Surrogate-model predictions for materials that may not exist (not simulated directly):

- AlAsP (P fraction 0.625)/In₀.₅Al₀.₃₇₅Ga₀.₁₂₅P heterojunction, strained to In₀.₀₆₂₅Al₀.₉₃₇₅As (001): ML-HSE06 + SOC (remark: this method failed a lab check) valence band discontinuity ΔE_v (positive if higher in the first layer) 0.0 eV